Estimated by a model fitted to DFT

Compound, Space group, Case, Method, Result
sinoite (disilicon dinitride oxide), -, Nb_Si-Va_O, ML-HSE06, "E_bind (Nb_Si (q = -1) + Va_O (q = 0) ⇌ (Nb_Si-Va_O) (q = -1), isolated defects minus complex) 1.47 eV"
cubic yttrium sesquioxide, "Ia-3, #206", Cu_Y-Ge_Y, estimated HSE06, "E_bind (Cu_Y (q = -2) + Ge_Y (q = -1) ⇌ (Cu_Y-Ge_Y) (q = -3), isolated defects minus complex) 0.07 eV"
diamond-cubic germanium, "Fd-3m, #227", Zn_Ge-Ni_i, ML-estimated HSE06, "E_bind (Zn_Ge (q = -2) + Ni_i (q = 0) ⇌ (Zn_Ge-Ni_i) (q = -2), isolated defects minus complex) 0.18 eV"
hafnium zirconate, "Pc, #7", "B_Hf-S_O, ordered arrangement of the alloy atoms", ML-HSE06, "E_bind (neutral defects, isolated defects minus complex) 2.75 eV"
4H-carborundum, -, S_C-Ni_i, estimated HSE06, "E_bind (S_C (q = +1) + Ni_i (q = 0) ⇌ (S_C-Ni_i) (q = +1), isolated defects minus complex) 0.86 eV"
zinc-blende aluminium arsenide, -, Al_i-N_i, ML-predicted HSE06, "E_bind (Fermi level in the middle of the gap, isolated defects minus complex) 1.93 eV"
ZB indium monophosphide, -, Ga_In-F_i, surrogate HSE06, "E_bind (Fermi level at the valence band maximum, isolated defects minus complex) 0.16 eV"
bixbyite diindium trioxide, -, F_i-Fe_i, ML-predicted HSE06, "E_bind (F_i (q = 0) + Fe_i (q = +2) ⇌ (F_i-Fe_i) (q = +2), isolated defects minus complex) 1.03 eV"
wurtzite ZnO, P63mc, complex formed by a substitutional B impurity at the Zn site and a substitutional Nb impurity at the Zn site, ML-estimated HSE06, "E_bind (B_Zn (q = +1) + Nb_Zn (q = +3) ⇌ (B_Zn-Nb_Zn) (q = +4), isolated defects minus complex) -0.85 eV"
theta-aluminum(III) oxide, -, F_O-P_O, ML-HSE06, "E_bind (F_O (q = +1) + P_O (q = -1) ⇌ (F_O-P_O) (q = 0), isolated defects minus complex) 1.05 eV"
m-hafnium(IV) oxide, -, Li_Hf-Li_Hf, surrogate HSE06, "E_bind (Li_Hf (q = 0) + Li_Hf (q = 0) ⇌ (Li_Hf-Li_Hf) (q = 0), isolated defects minus complex) 1.27 eV"
beta-gallium sesquioxide, -, Cl_O-Li_i, estimated HSE06, "E_bind (Cl_O (q = +1) + Li_i (q = +1) ⇌ (Cl_O-Li_i) (q = +2), isolated defects minus complex) -0.35 eV"
zinc-blende GaP, F-43m, Ga on P's site next to a vacancy of P, estimated HSE06, "E_bind (Ga_P (q = -2) + Va_P (q = +1) ⇌ (Ga_P-Va_P) (q = -1), isolated defects minus complex) 1.16 eV"
HfSiO4, I41/amd, Mg on Si's site next to Zr on Si's site, ML-HSE06, "E_bind (neutral defects, isolated defects minus complex) 0.48 eV"
anatase TiO2, I41/amd, Al on Ti's site next to Te on O's site, ML-HSE06, "E_bind (Fermi level at the conduction band minimum, isolated defects minus complex) 0.49 eV"
m-zirconium(IV) oxide, -, P_Zr-Va_Zr, estimated HSE06, "E_bind (P_Zr (q = -1) + Va_Zr (q = -4) ⇌ (P_Zr-Va_Zr) (q = -5), isolated defects minus complex) 0.39 eV"
red copper oxide, "Pn-3m, #224", Cl_O-Li_Cu, ML-predicted HSE06, "E_bind (Cl_O (q = -1) + Li_Cu (q = 0) ⇌ (Cl_O-Li_Cu) (q = -1), isolated defects minus complex) 0.07 eV"
antiferrodistortive strontium titanium trioxide, -, Al_Ti-F_i, ML-estimated HSE06, "E_bind (neutral defects, isolated defects minus complex) 0.86 eV"
wurtzite aluminium nitride, "P6_3mc, #186", Mn_Al-N_i, ML-HSE06, "E_bind (Mn_Al (q = 0) + N_i (q = +1) ⇌ (Mn_Al-N_i) (q = +1), isolated defects minus complex) 1.1 eV"
zinc-blende SiGe, -, "Pt_Si-Sc_Si, ordered arrangement of the alloy atoms", surrogate HSE06, "E_bind (neutral defects, isolated defects minus complex) 0.51 eV"
zinc-blende GaAs, F-43m, B on Ga's site next to Re on Ga's site, ML-HSE06, "E_bind (B_Ga (q = 0) + Re_Ga (q = +1) ⇌ (B_Ga-Re_Ga) (q = +1), isolated defects minus complex) 0.02 eV"
cubic cadmium(II) telluride, -, As_Te-C_i, estimated HSE06, "E_bind (As_Te (q = -1) + C_i (q = +2) ⇌ (As_Te-C_i) (q = +1), isolated defects minus complex) 1.53 eV"
C, Fd-3m, Be on C's site next to Zn on C's site, ML-predicted HSE06, "E_bind (Fermi level at the conduction band minimum, isolated defects minus complex) -3.19 eV"
h-BN, P63/mmc, Ca on B's site next to K on B's site, surrogate HSE06, "E_bind (Ca_B (q = -1) + K_B (q = 0) ⇌ (Ca_B-K_B) (q = -1), isolated defects minus complex) 2.42 eV"
quartz (silicon(IV) oxide), "P3_221, #154", P_Si-H_i, surrogate HSE06, "E_bind (P_Si (q = +1) + H_i (q = +1) ⇌ (P_Si-H_i) (q = +2), isolated defects minus complex) -1.18 eV"
diamond cubic Si, Fd-3m, Pt on Si's site next to interstitial Fe, surrogate HSE06, "E_bind (Pt_Si (q = 0) + Fe_i (q = +1) ⇌ (Pt_Si-Fe_i) (q = +1), isolated defects minus complex) 0.71 eV"
c-boron monoarsenide, -, Ga_B-S_As, ML-estimated HSE06, "E_bind (Ga_B (q = 0) + S_As (q = +1) ⇌ (Ga_B-S_As) (q = +1), isolated defects minus complex) 0.39 eV"
2H-tungsten(IV) selenide, -, Mg_W-N_Se, surrogate HSE06, "E_bind (Mg_W (q = 0) + N_Se (q = 0) ⇌ (Mg_W-N_Se) (q = 0), isolated defects minus complex) 0.54 eV"
bromellite (beryllium monoxide), -, N_O-S_O, surrogate HSE06, "E_bind (neutral defects, isolated defects minus complex) 0.39 eV"
indium gallium zinc oxide, "P2/m, #10", "Ta_Zn-Zr_In, ordered arrangement of the alloy atoms", estimated HSE06, "E_bind (Fermi level at the conduction band minimum, isolated defects minus complex) -0.11 eV"
rhombohedral LaAlO3, R-3c, P on Al's site next to Zr on Al's site, ML-estimated HSE06, "E_bind (P_Al (q = -1) + Zr_Al (q = +1) ⇌ (P_Al-Zr_Al) (q = 0), isolated defects minus complex) 0.41 eV"
alpha-quartz germanium(IV) oxide, -, Va_O-C_i, estimated HSE06, "E_bind (neutral defects, isolated defects minus complex) 1.53 eV"